Approximate values from a learned model (not simulated directly)

We ran ML-r2SCAN+SOC on Sc3Ca2Li3SrCl18 in Cc, No. 9 and found that its conduction-band spin-splitting coefficient α is 0.0541 eV Å.

When NaI in Fm-3m is calculated with ML-r2SCAN+SOC, the conduction-band spin-splitting coefficient α is 0.0000 eV Å.

We ran ML-r2SCAN+SOC on C11H16N2O2LuW in P-1, No. 2 and found that its conduction-band spin-splitting coefficient α is 0.0000 eV Å.

When CdAgBaCl5 in C2/c, No. 15 is calculated with ML-r2SCAN+SOC, the conduction-band spin-splitting coefficient α is 0.0000 eV Å.

When CuCaScTeSe2 in Cmcm, No. 63 is calculated with ML-r2SCAN+SOC, the conduction-band spin-splitting coefficient α is 0.0000 eV Å.

We ran ML-r2SCAN+SOC on Na9SrAgH12 in R-3m and found that its conduction-band spin-splitting coefficient α is 0.0000 eV Å.

When AgNdCl4 in P4/nbm, No. 125 is calculated with ML-r2SCAN+SOC, the conduction-band spin-splitting coefficient α is 0.0000 eV Å.

We ran ML-r2SCAN+SOC on C16H10BrF3N2S in P-1, No. 2 and found that its conduction-band spin-splitting coefficient α is 0.0000 eV Å.

We ran ML-r2SCAN+SOC on InBiSeO6 in P4/nbm, No. 125 and found that its conduction-band spin-splitting coefficient α is 0.0000 eV Å.

When C4H9ClO2S in R-3, No. 148 is calculated with ML-r2SCAN+SOC, the conduction-band spin-splitting coefficient α is 0.0000 eV Å.

When BiIn2Cs3As2 in Cmce, No. 64 is calculated with ML-r2SCAN+SOC, the conduction-band spin-splitting coefficient α is 0.0000 eV Å.

We ran ML-r2SCAN+SOC on Ba2Bi10O17 in Cm and found that its conduction-band spin-splitting coefficient α is 0.3099 eV Å.

When Na3K2SiP3 in Pnma, No. 62 is calculated with ML-r2SCAN+SOC, the conduction-band spin-splitting coefficient α is 0.0000 eV Å.

We ran ML-r2SCAN+SOC on AlScSe3 in Pnma, No. 62 and found that its conduction-band spin-splitting coefficient α is 0.0000 eV Å.

When C16H17Ta3O2 in P-1 is calculated with ML-r2SCAN+SOC, the conduction-band spin-splitting coefficient α is 0.0000 eV Å.

We ran ML-r2SCAN+SOC on VSb3O22S4 in P1, No. 1 and found that its conduction-band spin-splitting coefficient α is 0.0638 eV Å.